Approximate values from a learned model (not calculations)

Q: What does ML-r2SCAN give for Bi2Ca28F4Ga11 [P-4m2]?
A: The Im ε_inter at ħω = 0.5 eV is 16.7.

Task: estimate the ML-r2SCAN+rVV10 and r2SCAN result for ordered Cd0.2Zn0.8Se [P3m1].
Answer: m* (hole polaron) 1.24 mₑ